- W₃TeS₅ [#36]: ML-r2SCAN+rVV10 predicted energy band gap 0.97 eV